Machine-learning estimates, not calculations

| Formula | Method | Remark | Work of separation [J/m²] |
|---|---|---|---|
| P4/mmm PdHg(110) on P63/mcm Ti5Si3(0001) | surrogate r²SCAN+rVV10 | - | 2.97 |
| β-Co(100)/Ge2Sb2Te5(0001) junction | surrogate r²SCAN+rVV10 | this method failed a lab check: work of separation | 1.71 |
| Pm-3m LuMg(110) on Cmc21 K2Se3(010) | surrogate r²SCAN+rVV10 | this method failed a lab check: work of separation | 2.84 |
| Pt2Si(100)/Nb5B6(010) junction | surrogate r²SCAN+rVV10 | - | 4.1 |
| Bi3Se4(0001)/Ba3SnO(111) junction | surrogate r²SCAN+rVV10 | - | 1.59 |
| FePt(100)/hexagonal CdSe(11-20) junction | surrogate r²SCAN+rVV10 | this method failed a lab check: work of separation | 1.21 |
| Pt(111)/LiI(110) junction | surrogate r²SCAN+rVV10 | this method failed a lab check: work of separation | 0.94 |
| BaSnO3(110)/Sr2GeSe4(010) junction | surrogate r²SCAN+rVV10 | - | 1.18 |
| Ti2GaC(0001)/PbSe(100) junction | surrogate r²SCAN+rVV10 | this method failed a lab check: work of separation | 3.15 |
| Ca2Sn(001)/NaLuS2(10-14) junction | surrogate r²SCAN+rVV10 | - | 0.85 |
| Ag2ZnSiS4(010)/Ba2PCl(0001) junction | surrogate r²SCAN+rVV10 | - | 0.5 |
| Fm-3m Cs2TeBr6(111) on Pnma GeSe(100) | surrogate r²SCAN+rVV10 | - | 0.24 |
| Nb2Se(001)/CoAl(110) junction | surrogate r²SCAN+rVV10 | - | 1.79 |
| SiTe2(0001)/CaIr2P2(0001) junction | surrogate r²SCAN+rVV10 | this method failed a lab check: work of separation | 1.34 |
| film of K(110) on polar orthorhombic hafnia-structured HfO2(110) | surrogate r²SCAN+rVV10 | this method failed a lab check: a work of adhesion's change between two substrates | 0.7 |
| Na(110) on B-ended ScB2(0001) (aluminium diboride structure) | surrogate r²SCAN+rVV10 | this method has passed no lab check, and failed one on pairs that react | 2.29 |
| Fe3Al(100)/SrNbO3(010) junction | surrogate r²SCAN+rVV10 | - | 3.67 |
| Pd3Sn(110)/AlInAs2(112) [zincblende (110)] junction | surrogate r²SCAN+rVV10 | this method failed a lab check: work of separation | 2.29 |
| R-3m LiPb(11-20) on Fm-3m Cu(100) | surrogate r²SCAN+rVV10 | - | 1.93 |
| film of Zr(0001) on VN(110) | surrogate r²SCAN+rVV10 | this method has passed no lab check, and failed one on pairs that react | 4.79 |
| film of V(110) on BaWO4(001) | surrogate r²SCAN+rVV10 | this method failed a lab check: a work of adhesion's change between two substrates | 1.71 |
| YB6(111)/LaB6(111) junction | surrogate r²SCAN+rVV10 | - | 3.38 |
| ScPt3(111)/Pd2Si(0001) junction | surrogate r²SCAN+rVV10 | - | 3.45 |
| PtGeSe(010)/CaCl2(010) junction | surrogate r²SCAN+rVV10 | - | 0.28 |